Formula; Space group; Functional; Result
tetragonal Sn2OSe; I-42d, no. 122; ML-r²SCAN; E_coh 3.69 eV/atom
orthorhombic In6SnBi2; Amm2, no. 38; ML-r²SCAN+rVV10; vibrational Helmholtz free energy at 200 K -37.5 meV/atom